A (001) slab of V₁₂Au₃Al (space group Pmmm) was studied in ML-r2SCAN, where its workfunction equals 4.20 eV. Within ML-r2SCAN, a (001) slab of Ba₅Sb (space group C2/m) is found to have a workfunction of 2.29 eV.